Estimates from a network trained on simulations for known or invented materials:

Hf2C(001) surface (No. 63) by ML-DFT (PBEsol) -> surface energy σ 2.1 J/m2
melt-quenched amorphous Ta28Se72 by ML-r²SCAN with HSE06's shift (remark: a learned potential made the glass; this method failed a lab check) -> estimated Tauc band gap 1.9 eV
monolayer ZrNCl/Cr (110) interface by ML-r²SCAN+rVV10 -> work per unit area to rigidly separate the interface 0.9 J/m2
GaSb/In0.6875Al0.3125As on MgSe(001) by ML-HSE06 + SOC (remark: this method failed a lab check) -> E_c(In0.6875Al0.3125As) - E_c(GaSb) -0.6 eV